{"formula": "olivine-type Ca2SiS4", "case": "S-site N", "xc": "ML-HSE06", "remark": "further charges may be stable", "donor level (1+/0) above Ev [eV]": 0.59}
{"formula": "orthorhombic nickel cadmium oxide NiCdO2", "sg": "Pmmn, #59", "xc": "ML-r2SCAN", "ε∞": 6.01}
{"formula": "LiLuF4", "sg": "P4/nbm", "xc": "ML-r2SCAN", "ε∞": 2.29}
{"formula": "SrBiO2Br", "sg": "Cmcm", "case": "Pb on Bi's site", "xc": "ML-DD-RSH-CAM", "remark": "further charges may be stable", "acceptor level (0/1−) above Ev [eV]": 1.69}
{"formula": "rhombohedral In3Cu3Sn5As3Au24", "sg": "R-3, #148", "xc": "ML-r2SCAN", "intraband plasma frequency [eV]": 3.82}
{"formula": "a-SiO2/a-HfO2 (oxide layer: 75% Ca + 25% Sc)", "xc": "ML-r2SCAN", "remark": "a learned potential made the glass; this method failed a lab check; the HfO2 is largely crystalline", "ΔVth [V]": -0.694}
{"formula": "Ba3Ga2SnSi", "sg": "Imm2", "xc": "ML-r2SCAN", "intraband plasma frequency [eV]": 2.09}
{"formula": "tetragonal AgCuHgGeS4", "sg": "I-4, #82", "xc": "ML-r2SCAN+rVV10", "isotope-pure κph at T = 300 K, averaged over directions (BTE, r2SCAN) [W/m·K]": 0.72}
{"formula": "Bi2CdGeO6", "sg": "Pbcn", "case": "(011) surface", "xc": "ML-r2SCAN+D4", "ionisation energy [eV]": 5.63}
{"formula": "AlAs1−xSbx (x = 0.5)/InxGa1−xAs (x = 0.5625) heterostructure, (001) orientation, at the in-plane lattice constant of GaSb", "xc": "ML-HSE06+SOC", "remark": "this method failed a lab check", "CBM of In0.5625Ga0.4375As relative to AlAs0.5Sb0.5 [eV]": -0.98}
{"formula": "cubic beryllium zinc oxide BeZnO2", "sg": "F-43m, #216", "xc": "ML-r2SCAN+rVV10, quasi-harmonic to first order", "average linear CTE at 300 K (r2SCAN) [ppm/K]": 4.6}
{"formula": "orthorhombic BaZn2(BTe3)2", "sg": "P2_12_12_1, #19", "case": "300 K", "xc": "ML-r2SCAN", "κL (isotopically pure) [W/m·K]": 0.56}
{"formula": "monoclinic MgAlSiN3", "sg": "Cc, #9", "case": "neutral N monovacancy, N-rich", "xc": "ML-r2SCAN", "E_f [eV]": 5.71}
{"formula": "monoclinic La-Rh-Sn compound La4Rh2Sn", "sg": "Cc, #9", "xc": "ML-r2SCAN", "predicted E_gap [eV]": 0.00}
{"formula": "cubic cesium rubidium gallium fluoride Cs2RbGaF6", "sg": "Fm-3m, #225", "xc": "ML-r2SCAN", "ε∞": 2.19}
{"formula": "film of trigonal AgScSe2(10-10) on zinc-blende ZnTe(100)", "xc": "ML-r2SCAN+rVV10 with HSE06 band edges", "VBM of AgScSe2 relative to ZnTe [eV]": -0.12}
{"formula": "orthorhombic nickel germanide Ni3Ge2(110) surface", "sg": "Cmcm, #63", "xc": "ML-r2SCAN+rVV10", "work function φ [eV]": 4.83}
{"formula": "cubic BaZrO3(100) contacted by cubic LaPt2(100)", "xc": "ML-r2SCAN+rVV10 with HSE06 band edges", "remark": "this method failed a lab check", "n-SBH [eV]": 0.69}
{"formula": "monoclinic C2K3SbF4LiN", "sg": "P2_1/c, #14", "xc": "ML-r2SCAN+rVV10", "electron effective mass [m_e]": 2.64}
{"formula": "Zr3Ru5B2", "sg": "P4/mbm", "case": "neutral B vacancy, B-rich", "xc": "ML-r2SCAN", "E_f [eV]": 2.39}
{"formula": "film of tetragonal MgF2(100) on zircon-type ZrSiO4(100)", "xc": "ML-r2SCAN+rVV10 with HSE06 band edges", "VBM of MgF2 relative to ZrSiO4 [eV]": -2.12}
{"formula": "trigonal Mg6Zn2SeS7(10-10) surface", "sg": "P3m1, #156", "xc": "ML-r2SCAN", "specific surface energy [J/m²]": 0.58}
{"formula": "orthorhombic cesium gold selenide CsAuSe(010) surface", "sg": "Cmcm, #63", "case": "from the bulk band edges", "xc": "ML-r2SCAN+rVV10", "ionisation energy [eV]": 4.09}
{"formula": "monoclinic lutetium chloride LuCl3", "sg": "C2/m, #12", "xc": "ML-r2SCAN+rVV10", "remark": "without LO-TO splitting", "highest Γ-point phonon frequency [cm^-1]": 285}